Properties predicted by machine learning (not first-principles results)

[ML-r²SCAN+rVV10 with HSE06 band edges] R-3c Ga2O3 (01-12) on an I4/mmm Sr3Ti2O7 (001) substrate: VBO (film − the substrate) = -0.2 eV
[ML-r²SCAN+rVV10 with HSE06 band edges] I4/mcm AgAuF4 (100) on a R-3c Al2O3 (11-23) substrate: VBO (film − the substrate) = 0.2 eV
[ML-r²SCAN+rVV10 with HSE06 band edges] Pm-3m KMgF3(100) on P63mc ZnO(11-20): VBO (film − the substrate) = -3.1 eV
[ML-r²SCAN+rVV10 with HSE06 band edges] P-4m2 HgCdTe2 (112) [zincblende (110)] on a Pnma YScO3 (110) substrate, fit 4: VBO (film − the substrate) = 2.2 eV